Machine-learning estimates for known or invented materials (not simulated directly)

ML-r²SCAN+rVV10 predicts that PbGe2Cl6 [P21/c] has a predicted band gap of 3.62 eV.

ML-r²SCAN+rVV10 gives amorphous Zr–As–Se (36 at.% Zr, 21 at.% As and 43 at.% Se) (remark: a learned potential made the glass) a per-atom formation energy of -1.10 eV/atom.

ML-r2SCAN predicts that Ti3V [Fm-3m] has an E_f of 0.06 eV/atom.

ML-r²SCAN+U predicts that FO3V2 [Amm2] has an E_f of -2.66 eV/atom.